Estimates, from a fitted model

# ML-estimated lattice part of the thermal conductivity [W/(m K)]; ML-estimated fusion temperature [kelvin]
R-3 SiBi0.85Sb0.15Te3 0.74 896
YbHg2Sb2 1.23 912
NbBiNi 4.00 1375
Tm6Sb2Os 3.09 1922
AlMoNi2 5.9 1682
BaMn2AlP3 3.75 1587
Sr5In2Sn6 1.06 1097
NiSb2Te 2.63 993